Estimates, from a fitted model

ML-estimated bandgap [electron-volts]:
Ag3P2S8Tl is 2.4
LiIn(CN)4 is 6.3
In3As0.3Sb0.7F6 is 2.6
GaB11H2Cl11 is 5.0
CaZr2.4Ti1.6Pd3O12 is 1.3
AgSn0.74Bi0.26Se2 is 0.54
TiFe0.59Ni0.41O3 (R-3, No. 148) is 1.6
Mg0.5Ni0.5O is 4.1
Gd2S3O12 is 6.7
CuTi0.8Sn1.2S4 (Fd-3m, No. 227) is 0.53
Nd2MnSe2O2 is 1.7
Li4ZnAs2 is 1.6
N3H3O2 is 5.0
Sr2GdNbO6 is 4.0
CaLa2PtO6 is 2.3
Mg3Te2O is 2.5